Estimates, from a fitted model

For each compound: ML-estimated ionization potential [electron-volts]; ML-estimated incompressibility [GPa]; ML-estimated high-frequency dielectric constant
AlSe | 5.89 30.1 6.3
FeNiS₄N₄O₄ | 6.50 29.4 4.06
Ge₂SeO | 5.49 29.6 8.9
tetragonal ReMo₂O₆ [P4₂/mnm] | 4.87 245 8.8
ZrS₀.₂₃Se₁.₇₇ | 6.26 37.3 9.8
trigonal Cs₃Sb₂F₉ [P-3m1] | 7.08 15.2 2.29
Bi₄(SeO)₃ | 5.25 71 15.0